- orthorhombic Co₄Ni₃Pt (space group Pmma): ML-r2SCAN, quasi-harmonic to first order mean linear thermal expansion at 300 K by r2SCAN 11.8 10⁻⁶/K
- orthorhombic Ga₂Ge₃In (space group Amm2), neutral vacant Ga site (Va_Ga), Ga-rich: ML-r2SCAN formation energy 1.46 eV